Estimates, from a fitted model

# ML-estimated volume per atom [Å³]; ML-estimated bulk modulus K [GPa]; ML-estimated Debye temperature θ_D [K]
CuBiSCl1.88Br0.12 22.2 42.8 204
ZrTe6I6 38.9 15.1 125
Pt3Ga2Tb 17.39 162 277
AsCF5N2OSe2 16.74 11.7 171
Pnma Zr9Ti2Ge8 18.64 130 392
SbH6C4IN2F6 13.49 10.0 183
IrGa2Ba 22.8 60 193
Pnma LaTmSe3 26.5 66 229
V4SnS8 18.09 77 350
I4/mmm Ba0.2F6Sr1.8Zn 14.24 65 341
MgLa2Ba2O6 16.26 101 356
Cr3Na2O10 14.25 26.7 300
Bi7Fe8Lu21C12 18.72 101 251
NiZnBO3F 10.03 132 498
Pt3ReRb2S6 23.9 29.1 156
Ca3GaN3 16.21 92 472
NiHOF 9.08 68 469
NdRbCs2Cl6 37.3 16.6 152
DyCrS4 19.66 75 327
CdGeGaN3 12.56 167 484
Hf6Ba2BCl17 24.9 33.4 195
NiNdO 16.01 114 303
Hf3Sb3Pd4 18.88 130 219
Tl3NaBa2Se5 30.7 27.9 147